Values estimated by a neural network.

Task: estimate the ML-r2SCAN+rVV10 result for Hf3GaRe3Te9Mo4S11 (P3m1) (remark: without LO-TO splitting).
Answer: highest zone-center phonon frequency 435 cm⁻¹

Task: estimate the ML-r2SCAN result for Rb2SrCr2O8 (R-3m) (remark: without LO-TO splitting).
Answer: highest zone-center phonon frequency 961 cm⁻¹

Q: What does ML-r2SCAN+rVV10 give for BaB2Sb2P2F24 (Cc) (remark: without LO-TO splitting)?
A: The highest zone-center phonon frequency is 1191 cm⁻¹.

Task: estimate the ML-r2SCAN+U result for BBi4Fe5O15 (P1) (remark: without LO-TO splitting).
Answer: highest zone-center phonon frequency 1021 cm⁻¹